These calculated values have been blurred a little, so none is exact.

The approximate DFT (r2SCAN) migration barrier ΔEm in all three dimensions (upper limit) for Mg migration by the interstitial mechanism in HfO2 (P21/c, monoclinic, charge +2) is about 2.48 eV.
Turning to zinc interstitial migration in diamond-cubic germanium (Fd-3m, No. 227, q = 0) (remark: At the lowest form or the saddle a carrier is only weakly bound, and spreads over much of the supercell), the approximate DFT (r2SCAN) migration barrier for 3D diffusion amounts to 0.76 eV.
The table lists the approximate r2SCAN+rVV10 ideal work of separation for a cubic Ir(100)/orthorhombic Sb2Se3(100) junction (remark: this method failed a lab check: work of separation) as 2.37 J/m2.
We consider the 2D heterostructure W0.25Mo0.75Te2/MoS2 (remark: this method failed a lab check: barrier for holes), for which the approximate r2SCAN+rVV10 with HSE06 band edges VBO (MoS2 − Mo0.75W0.25Te2) is -0.86 eV.
